ML-r2SCAN predicts that BaScAgSn₂ [I-4m2, #119] has a plasma frequency of 2.0 eV.